Output of a DFT surrogate for real and hypothetical materials (not first-principles results).

- In2CaO4 (Fddd), H(i) center, under the most favorable growth conditions for the defect: ML-r2SCAN+rVV10 with HSE06 band edges (remark: further charges may be stable) formation energy with the Fermi level at midgap -0.14 eV
- AuPt2Th2 (P4/mbm): ML-DFT (r2SCAN) estimated energy band gap 0.00 eV
- MgTlY7 (P4/nmm): ML-r2SCAN+rVV10 K_0 45.8 GPa
- I-4 BPO4(100) on Pnnm InS(010), fit 2: ML-r2SCAN+rVV10 (remark: this method failed a lab check) work of separation per unit area 0.51 J/m²